Learned estimates of DFT results for real and hypothetical materials

- Pb3LaN3 (P63/mmc), (10-10) surface, from the bulk band edges: ML-DFT-HSE06 valence band maximum below the vacuum level 4.11 eV
- LaYPd$_4$Si$_4$ (P4/mmm): ML-DFT-r2SCAN plasma energy 5.16 eV
- Sr5ZnSn3Bi3Te5 (P-43m): ML-r2SCAN+rVV10 bulk modulus B 36.7 GPa
- I4/mmm In(110) on P-1 Ca2V2O7(100): ML-r2SCAN+rVV10 with HSE06 band edges (remark: this method failed a lab check) electron Schottky barrier 0.53 eV
- Re$_2$P/N-terminated diamond(001) interface: ML-DFT-r2SCAN interfacial energy γ 3.62 J/m^2
- Lu$_2$Np$_4$Co$_6$Au$_2$I (P3): ML-DFT-r2SCAN plasma energy 1.61 eV
- Ni(001) deposited on HfN(110) (rock salt structure): ML-r2SCAN+rVV10 (remark: this method failed a lab check) reversible work per unit area to separate the interface into two free surfaces 4.00 J/m^2
- Ti9Te16 (P2/m): ML-PBEsol + SOC electron-phonon resistivity at 300 K 152 μΩ cm
- YScCuSi$_3$Ir$_4$ (P$\bar{4}$m2): ML-DFT-r2SCAN G 71 GPa
- CdS/AlAsSb (Sb content 87.5%) heterostructure on a (001) InP substrate: ML-HSE06 + SOC (remark: this method failed a lab check) conduction band offset of AlAs$_{0.125}$Sb$_{0.875}$ with respect to CdS 0.96 eV
- Sr$_2$InRuO$_6$ (P2$_1$/c): ML-DFT-HSE06 predicted E$_{gap}$ 2.51 eV
- Zn(0001) deposited on HfO$_2$(001) (baddeleyite structure): ML-r2SCAN+rVV10 with HSE06 band edges electron Schottky barrier 1.33 eV